Rough figures, taken from calculations and perturbed at random

InP, interstitial Ru (Ru_{i}) diffusion, charge state 0, unpaired electrons: 2 by approximate r²SCAN -> migration energy (Em) for three-dimensional transport 0.47 eV
ZnSe, interstitial La (La_{i}) diffusion, charge state +3 by approximate r²SCAN -> migration energy (Em) for three-dimensional transport 0.83 eV
SiC (space group F-43m), interstitial Mn (Mn_{i}) diffusion, 3C, charge state +2, unpaired electrons: 5 by approximate r²SCAN -> migration energy (Em) for three-dimensional transport 3.39 eV
Ga2O3 (space group C2/m), interstitial Ag (Ag_{i}) diffusion, β-phase, charge state +1 by approximate r²SCAN -> migration barrier along [0 1 0] 0.09 eV
GeO2 (space group P3121), interstitial Cr (Cr_{i}) diffusion, α-quartz, charge state +2, unpaired electrons: 4 by approximate HSE -> migration barrier along [0 0 1] 0.7 eV
In2O3 (space group Ia-3), interstitial Ca (Ca_{i}) diffusion, bixbyite, charge state +2 by approximate r²SCAN -> migration energy (Em) for three-dimensional transport 1.27 eV
La2O3 (space group P-3m1), interstitial Br (Br_{i}) diffusion, hexagonal, charge state +1 by approximate r²SCAN -> migration barrier within the (0 0 1) plane 2.09 eV
YOF (space group R-3m), interstitial H (H_{i}) diffusion, rhombohedral, charge state -1 by approximate r²SCAN -> migration energy (Em) for three-dimensional transport 0.97 eV
C (space group Fd-3m), H migration by the interstitial mechanism, diamond-cubic, charge -1 by approximate r²SCAN -> migration energy (Em) for three-dimensional transport 2.31 eV
ZnTe, interstitial Zr (Zr_{i}) diffusion, charge state +1, unpaired electrons: 3 by approximate HSE (remark: The search reached its limit of time before it had tried every likely hop, so a lower path is likelier than usual; If the spin changes on the way, to 1 unpaired electrons, the barrier in r2SCAN could be as low as 1.38 eV) -> migration energy (Em) for three-dimensional transport 1.74 eV
CdTe, interstitial Ar (Ar_{i}) diffusion, charge state 0 by approximate r²SCAN -> migration energy (Em) for three-dimensional transport 0.83 eV
BN (space group F-43m), diffusion of the S_{N}-V_{N} complex, zinc-blende, charge state +2 by approximate HSE -> migration energy (Em) for three-dimensional transport 7.02 eV
AlAs, interstitial Fe (Fe_{i}) diffusion, charge state 0, unpaired electrons: 2 by approximate r²SCAN -> migration energy (Em) for three-dimensional transport 0.09 eV
Ni (space group Fm-3m), Ti migration by the vacancy mechanism, fcc, on Ni's site, paired with a vacancy of Ni by approximate r²SCAN -> migration energy (Em) for three-dimensional transport 2.04 eV
ZrO2 (space group P42/nmc), interstitial N (N_{i}) diffusion, tetragonal, charge state +3 by approximate HSE (remark: The lowest form's or the saddle's largest moves, in the smaller cell and then in HSE06, add up to over 0.8 Å, so HSE06's value is less sure) -> migration energy (Em) for three-dimensional transport 1.71 eV
Sc2O3 (space group Ia-3), interstitial Ar (Ar_{i}) diffusion, bixbyite, charge state 0 by approximate r²SCAN -> migration energy (Em) for three-dimensional transport 2.37 eV
Si2N2O (space group Cmc21), C migration by the interstitial mechanism, orthorhombic, charge -2 by approximate r²SCAN -> migration barrier along [0 0 1] 2.26 eV
GaAs, interstitial Ar (Ar_{i}) diffusion, charge state 0 by approximate r²SCAN -> migration energy (Em) for three-dimensional transport 1.49 eV
Si3N4 (space group P63/m), diffusion of the O_{N}-V_{N} complex, β-phase, charge state +2 by approximate r²SCAN (remark: At the highest saddle the closed shell isn't the lowest electronic state) -> migration barrier along [0 0 1] 5.1 eV
LaAlO3 (space group R-3c), interstitial Br (Br_{i}) diffusion, rhombohedral, charge state -1 by approximate r²SCAN -> migration energy (Em) for three-dimensional transport 1.41 eV
Al2O3 (space group R-3c), C migration by the vacancy mechanism, corundum, on O's site, paired with a vacancy of O, charge 0 by approximate HSE -> migration energy (Em) for three-dimensional transport 3.49 eV
GaN, interstitial Ni (Ni_{i}) diffusion, charge state 0 by approximate r²SCAN -> migration barrier within the (0 0 1) plane 1.42 eV
WSe2 (space group P63/mmc), Mo migration by the interstitial mechanism, bulk 2H, charge +1, unpaired electrons: 5 by approximate r²SCAN -> migration barrier within the (0 0 1) plane 0.56 eV
HfSiO4 (space group I41/amd), interstitial Zn (Zn_{i}) diffusion, zircon-type, charge state +2 by approximate r²SCAN -> migration barrier along [0 0 1] 0.4 eV